Machine-learning estimates for possibly hypothetical materials (not first-principles results).

ML-DFT-r2SCAN run on Mg5OS4 in R-3m, temperature: 300 finished: isotope-pure κph at T = 300 K, averaged over directions (BTE, r2SCAN) = 6 W m-1 K-1
ML-DFT-r2SCAN run on Cu2ZnGeS4 in I-42m, T = 300 K finished: lattice thermal conductivity κl in the absence of isotopic disorder = 9 W m-1 K-1
ML-DFT-r2SCAN run on Al6Cu6SnHg3S17 in P1, at 300 K finished: lattice thermal conductivity κl in the absence of isotopic disorder = 1.4 W m-1 K-1
ML-DFT-r2SCAN run on Sb6BO6N3 in Cmc2_1, temperature: 300 finished: isotope-pure κph at T = 300 K, averaged over directions (BTE, r2SCAN) = 1.7 W m-1 K-1
ML-DFT-r2SCAN run on MgSrS2 in I-42d, T = 300 K finished: lattice thermal conductivity κl in the absence of isotopic disorder = 2.4 W m-1 K-1
ML-DFT-r2SCAN run on Tl12In3Ga12Ag3Se2S24 in F-43m, T = 300 K finished: lattice thermal conductivity κl in the absence of isotopic disorder = 0.4 W m-1 K-1
ML-DFT-r2SCAN run on AgCuGa2Sn2S8 in Imm2, at 300 K finished: lattice thermal conductivity κl in the absence of isotopic disorder = 2.6 W m-1 K-1
ML-DFT-r2SCAN run on Ca6Ir2Pb2Se11 in Cmme, T = 300 K finished: lattice thermal conductivity κl in the absence of isotopic disorder = 1.0 W m-1 K-1
ML-DFT-r2SCAN run on Gd3GaSrS7 in P6_3, T = 300 K finished: lattice thermal conductivity κl in the absence of isotopic disorder = 1.4 W m-1 K-1
ML-r²SCAN+rVV10 run on Na2MgSiSe4 in I-4 finished: isotope-pure κph at T = 300 K, averaged over directions (BTE, r2SCAN) = 0.7 W m-1 K-1
ML-DFT-r2SCAN run on Gd2ZrO5 in P2_1/c, T = 300 K finished: lattice thermal conductivity κl in the absence of isotopic disorder = 1.9 W m-1 K-1
ML-DFT-r2SCAN run on NaCrTe2 in P6_3mc, T = 300 K finished: lattice thermal conductivity κl in the absence of isotopic disorder = 3.0 W m-1 K-1
ML-r²SCAN+rVV10 run on Cs2CoSe2 in P1, T = 300 K finished: lattice thermal conductivity κl in the absence of isotopic disorder = 0.5 W m-1 K-1
ML-DFT-r2SCAN run on Rb2NaP3S9 in Immm, T = 300 K finished: lattice thermal conductivity κl in the absence of isotopic disorder = 0.5 W m-1 K-1
ML-DFT-r2SCAN run on RaAs8 in P-1, T = 300 K finished: lattice thermal conductivity κl in the absence of isotopic disorder = 1.6 W m-1 K-1
ML-r²SCAN+rVV10 run on ZnHg2CdTe4 in I-42m finished: isotope-pure κph at T = 300 K, averaged over directions (BTE, r2SCAN) = 0.9 W m-1 K-1
ML-DFT-r2SCAN run on ZnAlPS in Pmm2 finished: isotope-pure κph at T = 300 K, averaged over directions (BTE, r2SCAN) = 20 W m-1 K-1
ML-r²SCAN+U run on BaSr2Mn3Te3O18 in P312, T = 300 K finished: lattice thermal conductivity κl in the absence of isotopic disorder = 7 W m-1 K-1
ML-DFT-r2SCAN run on Al5AgWSe11 in I4/mmm finished: isotope-pure κph at T = 300 K, averaged over directions (BTE, r2SCAN) = 1.3 W m-1 K-1
ML-r²SCAN+rVV10 run on ZnAl2Te4 in P-4, at 300 K finished: lattice thermal conductivity κl in the absence of isotopic disorder = 6 W m-1 K-1
ML-DFT-r2SCAN run on RhPS in P2_13, T = 300 K finished: lattice thermal conductivity κl in the absence of isotopic disorder = 47 W m-1 K-1
ML-DFT-r2SCAN run on Li14Mn2S9 in P-3, T = 300 K finished: lattice thermal conductivity κl in the absence of isotopic disorder = 3.1 W m-1 K-1
ML-DFT-r2SCAN run on MgCd2ZnTe4 in I-4 finished: isotope-pure κph at T = 300 K, averaged over directions (BTE, r2SCAN) = 5 W m-1 K-1
ML-DFT-r2SCAN run on YFeO3 in P-4, T = 300 K finished: lattice thermal conductivity κl in the absence of isotopic disorder = 5 W m-1 K-1